Within ML-r2SCAN with HSE06 band edges, GaN(000-1) contacted by Nb3In (remark: this method failed a lab check) is found to have a Schottky barrier height for electrons of 0.76 eV.